Rough figures, taken from calculations and perturbed at random

Formula, Case, Theory, Remark, Double acceptor level (-/2-) above Ev [eV]
baddeleyite-type hafnium oxide, Lu atom occupying a Hf lattice site neighboring a Si atom occupying a Hf lattice site (LuHf–SiHf), approximate hybrid DFT (HSE06), some electrons of Lu_Hf–Si_Hf(-2) may be the host's own, 4.41